Estimated by a model fitted to DFT

[surrogate r²SCAN+rVV10] P21/m HfS3(001) on P2/c GdTaO4(001): work of separation = 0.3 J m⁻²